Formula	Space group	Theory	Interband imaginary permittivity ε″ at 1.25 eV
Ni6MgZn2	P-3m1, trigonal	ML-DFT-r2SCAN	31.0
TiWPd4	Immm	ML-DFT-r2SCAN	30.2
Ba2MgAl4MoPd4	P3m1	ML-DFT-r2SCAN	25.7
Sr4CaB3N6	Im-3m, cubic	ML-DFT-r2SCAN	1.35
Yb3Ce2YPd3	Pm, monoclinic	ML-DFT-r2SCAN	29.8
ThZr3Ta3TiN2	P21/m, monoclinic	ML-DFT-r2SCAN	32.1
Zr2RhPd	Amm2, orthorhombic	ML-DFT-r2SCAN	28.1
SrMn2Ir3Au7	R3, rhombohedral	ML-DFT-r2SCAN	33.9